Estimates for ideal, clean interfaces

Calculations on Im-3m Li(110) on Pnma P2O5(100) with ML-estimated r²SCAN+rVV10 (remark: this method failed a lab check: work of separation) yield a work of separation per unit area of 1 J/m^2. Calculations on BaO2(001) covered by KMgF3(110) with ML-estimated r²SCAN+rVV10 yield a work of separation per unit area of 0.5 J/m^2. Calculations on BeO(0001)A covered by HfB2(0001) with ML-estimated r²SCAN+rVV10 (remark: this method failed a lab check: work of separation) yield a work of separation per unit area of 3.4 J/m^2. With ML-estimated r²SCAN+rVV10, we obtain for Ag(111) covered by YPt3(100) a work of separation per unit area of 2.9 J/m^2. With ML-estimated r²SCAN+rVV10, we obtain for BaSnF6(01-12) covered by VNi3(112) (remark: this method failed a lab check: work of separation) a work of separation per unit area of 0.8 J/m^2. With ML-estimated r²SCAN+rVV10, we obtain for rhombohedral InSe(0001) covered by SrSb2O6(11-20) a work of separation per unit area of 0.3 J/m^2. Calculations on KMgH3(110) covered by Cu6Sn5(100) with ML-estimated r²SCAN+rVV10 (remark: this method failed a lab check: work of separation) yield a work of separation per unit area of 0.9 J/m^2. With ML-estimated r²SCAN+rVV10, we obtain for P42/nmc Nb4O5(201) on Fd-3m C(111) (remark: this method failed a lab check: work of separation) a work of separation per unit area of 4.2 J/m^2. Calculations on P4/mmm NbRu(110) on P4/nmm ZrSiS(001) with ML-estimated r²SCAN+rVV10 yield a work of separation per unit area of 2.4 J/m^2. With ML-estimated r²SCAN+rVV10, we obtain for AgGaSe2(101) covered by InSb(110) a work of separation per unit area of 0.6 J/m^2. Calculations on P42/mnm SnO2(100) on Immm LiC(011) with ML-estimated r²SCAN+rVV10 yield a work of separation per unit area of 0.8 J/m^2. With ML-estimated r²SCAN+rVV10, we obtain for Im-3m Na(110) on P63/mmc TaS2(0001) a work of separation per unit area of 1.8 J/m^2.